Rough figures, taken from calculations and perturbed at random.

Checked the approximate HSE06 metastable E_CBM - E(4+/3+) for the complex formed by a nitrogen-on-oxygen substitution and a fluorine-on-oxygen substitution in zirconium silicate (I41/amd, No. 141) and got 6.04 eV.
Our approximate HSE06 estimate of the three-dimensional migration energy for zinc diffusing interstitially in calcium fluoride (Fm-3m, No. 225, fluorite-type, neutral) is 1.0 eV.
Entry for the complex formed by a phosphorus-on-silicon substitution and a phosphorus-on-silicon substitution in sinoite (disilicon dinitride oxide): approximate r²SCAN metastable E(+/0) - E_VBM = 2.07 eV.
The three-dimensional migration energy that approximate HSE06 assigns to boron diffusing interstitially in scandium oxide (Ia-3, No. 206, bixbyite, +3 charge state) is about 2.41 eV.
At the approximate r2SCAN (VASP, on a learned potential's structure, cutoff ev: 450, mesh ang: 32, semicore: True) level, the grain boundary segregation energy per defect for the O-doped Ru (11-22) grain boundary (dopant at interstitial position 1, large- and small-volume Ru sites both vacant) is about -1.1 eV.
The approximate HSE06 prediction for the E(impurity at interface) − E(impurity in bulk Si) of interstitial O at the Ge/Si(001) interface (1.69·10¹⁴ at./cm²) (remark: a nearly equal site gives another shift) is -0.1 eV.
For reference, the approximate r²SCAN Eb (positive = bound) for (Cl_O-La_Zr) (q = -1) formed from Cl_O (q = 0) + La_Zr (q = -1) for Cl on O's site next to La on Zr's site in monoclinic ZrO2 (P21/c) is 0.5 eV.
Turning to a lanthanum-on-calcium substitution in calcium fluoride (Fm-3m, No. 225) (remark: the host may rearrange around La_Ca(-1); the host may rearrange around La_Ca(-2); some electrons of La_Ca(-2) may be the host's own; a lower state of La_Ca(-2) may be missing), the approximate HSE06 E(-/2-) - E_VBM amounts to 9.3 eV.
